Surrogate-model predictions

crystal & space group & system & theory & remark & result \\
\hline
corundum (Al2O3) & - & Cr interstitial defect adjacent to a La atom occupying an Al lattice site & ML-HSE06 & - & binding energy (positive if they attract) (between neutral defects) 0.42 eV \\
HfO2 & Pca21 & Nb on Hf's site next to Ta on Hf's site & ML-estimated HSE06 & shallow levels aren't counted & transition level below conduction band (-4/-5) 0.4 eV \\
wurtzite GaN & P63mc & Hf on Ga's site next to a vacancy of Ga & surrogate HSE06 & - & binding energy (positive if they attract) (Hf_Ga(+1) + v_Ga(0) → Hf_Ga–v_Ga(+1)) 0.41 eV \\
alpha-quartz SiO2 & - & F interstitial defect adjacent to a Li atom occupying a Si lattice site & surrogate HSE06 & - & binding energy (positive if they attract) (Li_Si(+1) + F_i(0) → Li_Si–F_i(+1)) 1.93 eV \\
cubic SiC & F-43m & P_i migration, 3C, charge state +3 & ML-r2SCAN & - & migration barrier 2.49 eV \\